Estimates, from a fitted model

Columns: ML-estimated band gap [eV]; ML-estimated highest phonon frequency [cm⁻¹]; ML-estimated shear modulus [GPa]; ML-estimated modulus of elasticity [GPa]; ML-estimated melting temperature [K]
Cs2Zr0.91In0.19I5.81 is 2.0 188 6.4 16 942
Ba2HO10V3 [Pna21] is 2.7 1607 27.1 70 1118
Ga2P2Sr is 1.1 342 45.4 110 1486
OPYbZn is 1.7 474 51 130 1786
Ba2CrO5 is 1.9 944 24.2 63 1571
BaMg6Na4S21Sn6 is 2.6 406 17.8 46 1063
CsDyO2 is 4.6 470 45.7 120 2013
Hg4I3Sb2 is 1.5 170 9.9 26 560
CaMnS0.85Se0.15O is 2.6 554 32.1 80 1692
ZrSnPd0.97Ir0.03 is 0.46 207 60 160 1716
Pt2RbSe3 [R-3m] is 1.4 233 12.4 32 1123
GeTeSe0.9S0.1 is 1.1 341 11.8 30 779
CdSe0.5Te0.5 is 1.4 177 15.1 41 1370
Zr0.86Ti0.14TeO5 is 3.6 906 75 190 1557
AsFeH10O12Se is 3.2 2758 15.5 40 558
KLi2Sb0.99P0.01 is 1.5 350 15.4 37 1062
Gd2Na3RbTe5 is 1.9 185 13.7 34 1305
Ge2Se6Tl2Zn is 1.8 312 13.1 34 839
La0.96Sc0.05Fe0.95O3 is 2.1 661 79 210 2036
Dy2SeI2O11 is 4.2 900 28.6 74 1113
Bi2Te0.14Se2.86 is 0.41 174 19.6 49 968
Na3GdBr5.97Cl0.03 is 4.6 204 8.3 21 848
Sr0.02Ba1.98LuSbO6 is 4.3 769 89 220 2494
Co2.76Ni0.24S4 is 0.23 390 54 140 1359
BeSiP2 is 2.0 613 72 170 1990
Cs2Er2Sb2Se9 is 1.5 251 12.5 32 1069
HgSe4SiSr is 2.6 443 17.7 45 1157
Zn0.3Mn0.7Ga2Se4 is 2.5 278 21.9 56 1264
Al0.92In0.08N [P63mc] is 5.1 796 118 290 2424
Tb1.98Ce0.02O3 is 4.6 590 62 170 2569
BaCsDyS3 is 3.5 270 24.0 60 1786
Sr3Mg3As4O16 is 5.1 940 40.9 100 1597